A fitted model's guesses for real and hypothetical materials (not first-principles results).

When the TiSi2(001) (C54 structure)–In(101) interface is calculated with ML-r2SCAN+rVV10 (remark: this method failed a lab check), the contact angle is 0 degrees. When the In0.5625Ga0.4375As/Al0.3125Ga0.6875As0.9375Sb0.0625 heterojunction (substrate: InP(001)) is calculated with ML-HSE06+SOC, the estimated first layer's gap is 0.60 eV. We ran ML-r2SCAN on SrMg5In2SeS8 (P2_1/c) and found that its hole mass (along c) is 2.91 m_e. We ran ML-r2SCAN on CaSc2Au4Mg (I-4m2) and found that its interband ε2 (2 eV) is 7.7. We ran ML-r2SCAN with HSE06 band edges on Se replacing P in CrP (chromium(III) phosphide) (Pbca) (in the growth environment that most promotes this defect) (remark: further charges may be stable) and found that its formation energy with Fermi level at valence band top (charge -1) is 2.83 eV. We ran ML-r2SCAN on La4Y2Ge3S12 (P2_1) and found that its elastic constant (C13) is 40 GPa. When Cs2KSmCl6 (Fm-3m) is calculated with ML-r2SCAN+rVV10 shifted to the HSE06 gap, the efficiency of an ideal solar cell 0.5 μm thick by direct absorption is 0.0 %. We ran ML-r2SCAN+rVV10 on Tc2O5(SO4)2 (Pba2) and found that its distance to the next conduction band is 0.00 eV.